Estimated by a model fitted to DFT

According to ML-HSE06, the magnesium-lithium pair (Mg_Si–Li_Si) in alpha-quartz silicon(IV) oxide [P3_221, trigonal] (remark: shallow levels aren't counted) has a (0/1-) level relative to the valence band maximum of 2.68 eV.